Machine-learning estimates, not calculations

formula, space group, case, theory, result
wurtzite GaN, P63mc, Y on Ga's site next to interstitial Ga, ML-predicted HSE06, complex binding energy for neutral defects (positive if bound) 0.36 eV
2H-WSe2, -, Hf–P defect pair (Hf_W–P_W), ML-HSE06, complex binding energy for (Hf_W–P_W)^{1-} from Hf_W^{1-} + P_W^{0} (positive if bound) 0.78 eV
diamond cubic Si, Fd-3m, interstitial C next to interstitial Co, ML-predicted HSE06, complex binding energy for neutral defects (positive if bound) 1.56 eV
4H-SiC, P63mc, Be on Si's site next to O on Si's site, ML-predicted HSE06, complex binding energy for (Be_Si–O_Si)^{1-} from Be_Si^{2-} + O_Si^{1+} (positive if bound) 1.53 eV
wurtzite ZnO, -, Cd–Li defect pair (Cd_Zn–Li_i), ML-predicted HSE06, complex binding energy for EF at the CBM (positive if bound) 0.11 eV
θ-Al2O3, -, Hf–I defect pair (Hf_Al–I_O), surrogate HSE06, complex binding energy for (Hf_Al–I_O)^{1+} from Hf_Al^{0} + I_O^{1+} (positive if bound) 0.51 eV
c-BAs, -, La–Te defect pair (La_B–Te_As), surrogate HSE06, complex binding energy for neutral defects (positive if bound) 0.05 eV
c-BN, -, La–S defect pair (La_B–S_N), ML-estimated HSE06, complex binding energy for neutral defects (positive if bound) 0.09 eV
monoclinic HfO2, -, Si–Cr defect pair (Si_Hf–Cr_i), ML-estimated HSE06, complex binding energy for (Si_Hf–Cr_i)^{4+} from Si_Hf^{0} + Cr_i^{4+} (positive if bound) 1.79 eV
InGaZnO4, "P2/m, No. 10", "O–O defect pair (O_Ga–O_i), compositionally ordered alloy", ML-estimated HSE06, complex binding energy for EF at the VBM (positive if bound) 0.27 eV
wurtzite AlN, P63mc, Sc on Al's site next to W on Al's site, ML-estimated HSE06, complex binding energy for (Sc_Al–W_Al)^{1+} from Sc_Al^{0} + W_Al^{1+} (positive if bound) 0.13 eV
A-type La2O3, -, As–Zr defect pair (As_La–Zr_La), ML-estimated HSE06, complex binding energy for (As_La–Zr_La)^{5-} from As_La^{4-} + Zr_La^{1-} (positive if bound) 0.45 eV
β-Ga2O3, "C2/m, No. 12", complex formed by a Te atom occupying an O lattice site and interstitial vanadium, ML-predicted HSE06, complex binding energy for (Te_O–vanadium_i)^{6+} from Te_O^{3+} + vanadium_i^{3+} (positive if bound) -1.49 eV
cubic diamond (C), -, As–Mo defect pair (As_C–Mo_C), surrogate HSE06, complex binding energy for neutral defects (positive if bound) 2.2 eV
zinc-blende GaAs, "F-43m, No. 216", Sn–F defect pair (Sn_Ga–F_i), surrogate HSE06, complex binding energy for neutral defects (positive if bound) 1.64 eV
2H-MoS2, P63/mmc, Be on Mo's site next to P on Mo's site, ML-predicted HSE06, complex binding energy for EF at the CBM (positive if bound) -0.69 eV
ordered Hf0.5Zr0.5O2, "Pc, No. 7", "Al–Cu defect pair (Al_Zr–Cu_i), compositionally ordered alloy", estimated HSE06, complex binding energy for Fermi level at the host's own trapped hole's level (positive if bound) 0.67 eV
CuAu-I ordered In0.5Ga0.5As, "P-4m2, No. 115", "Hf–Sn defect pair (Hf_In–Sn_In), compositionally ordered alloy", ML-HSE06, complex binding energy for EF at midgap (positive if bound) -0.27 eV
cubic ZnSe, -, N–P defect pair (N_Se–P_Zn), ML-estimated HSE06, complex binding energy for (N_Se–P_Zn)^{2-} from N_Se^{1-} + P_Zn^{1-} (positive if bound) -0.03 eV
rock-salt MgO, -, Ca–Fe defect pair (Ca_Mg–Fe_Mg), surrogate HSE06, complex binding energy for EF at midgap (positive if bound) 0.05 eV
Si2N2O, Cmc21, P on O's site next to Te on O's site, ML-predicted HSE06, complex binding energy for (P_O–Te_O)^{3+} from P_O^{1+} + Te_O^{2+} (positive if bound) 0.49 eV
cubic CeO2, -, Sr–H defect pair (Sr_Ce–H_i), surrogate HSE06, complex binding energy for (Sr_Ce–H_i)^{1-} from Sr_Ce^{2-} + H_i^{1+} (positive if bound) 0.59 eV
zinc-blende CdTe, "F-43m, No. 216", Be–N defect pair (Be_i–N_i), ML-predicted HSE06, complex binding energy for (Be_i–N_i)^{1+} from Be_i^{2+} + N_i^{1-} (positive if bound) 1.47 eV
rutile GeO2, -, P–Cl defect pair (P_O–Cl_i), surrogate HSE06, complex binding energy for neutral defects (positive if bound) 2.93 eV